Machine-learning estimates, not calculations

| compound | symmetry | case | theory | result |
|---|---|---|---|---|
| zinc-blende GaP | - | extra, interstitial sodium atom beside barium at a gallium site | surrogate HSE06 | neutral complex dissociation energy 2.35 eV |
| m-HfO2 | - | Li_i-N_i pair | ML-estimated HSE06 | binding energy (positive if they attract) (Li_i(+1) + N_i(+1) → Li_i–N_i(+2)) 0.04 eV |
| hexagonal La2O3 | P-3m1 | Al substituting for La directly beside a single Cu atom replacing La | surrogate HSE06 | energy lowering upon pairing, Al_La(0) + Cu_La(0) → Al_La–Cu_La(0) 0.48 eV |
| SiGe, ordered as zinc blende (the real alloy is random) | - | O_Si-O_i complex | surrogate HSE06 | fixed-charge binding energy (q = -1) 1.04 eV |
| wurtzite GaN | P63mc | extra, interstitial N atom beside a C atom at an interstitial site | ML-HSE06 | binding energy (positive if they attract) (C_i(0) + N_i(-1) → C_i–N_i(-1)) 2.02 eV |
| cubic BN | - | Mg occupying one B site with substitutional Ga on the N site as its nearest neighbour | ML-HSE06 | binding energy of the complex formed via Ga_N(+3) + Mg_B(+1) → Ga_N–Mg_B(+4) 4.55 eV |
| 2H-WSe2 | P63/mmc | complex of substitutional Cl on the Se sublattice and Ga at a Se site | surrogate HSE06 | binding energy (positive if they attract) (Cl_Se(+1) + Ga_Se(-2) → Cl_Se–Ga_Se(-1)) 1.12 eV |
| wurtzite AlN | - | single Sn atom replacing Al and a single Sc atom replacing Al on neighbouring sites | ML-estimated HSE06 | binding energy at E_F = the valence band's top -0.02 eV |
| zinc-blende GaAs | - | nearest-neighbor pair of a W_Ga substitution and Te substituting for As | surrogate HSE06 | complex binding energy for total charge +2 -0.07 eV |
| C-type Sc2O3 | - | C_Sc-Ge_Sc pair | estimated HSE06 | binding energy (positive if they attract) (C_Sc(+1) + Ge_Sc(-1) → C_Sc–Ge_Sc(0)) 1.48 eV |
| diamond (C) | - | Cd_C-V_C complex | ML-HSE06 | binding energy, neutral complex from neutral partners 9.32 eV |
| rhombohedral perovskite LaAlO3 | - | 1NN complex of a single Ta atom replacing La with H at an interstitial site | estimated HSE06 | pair binding energy at total charge +3 0.28 eV |
| romarchite (SnO) | - | first-neighbour pair formed by Fe at an interstitial site and Cd at a site normally held by Sn | estimated HSE06 | binding energy of the complex formed via Cd_Sn(-2) + Fe_i(+2) → Cd_Sn–Fe_i(0) 1.55 eV |
| beta-Si3N4 | P63/m | nearest-neighbor pair of substitutional Nb on the Si sublattice and substitutional B on the Si sublattice | estimated HSE06 | binding energy (positive if they attract) (B_Si(-1) + Nb_Si(-1) → B_Si–Nb_Si(-2)) -0.15 eV |
| zinc-blende ZnSe | - | complex of substitutional N on the Se site and the O_Se substitutional defect at nearest-neighbour separation | ML-predicted HSE06 | complex binding energy for total charge -1 0.1 eV |
| zinc-blende GaSb | - | complex of yttrium replacing a gallium atom and a carbon interstitial | estimated HSE06 | binding energy (positive if they attract) (Fermi level at mid-gap) 0.41 eV |